Estimated by a model fitted to DFT

ML-predicted r2SCAN+rVV10 run on rhombohedral SrZrN2 (10-14) on orthorhombic InGaN2 (010) [wurtzite (10-10)] finished: work of interfacial separation = 1.4 J/m^2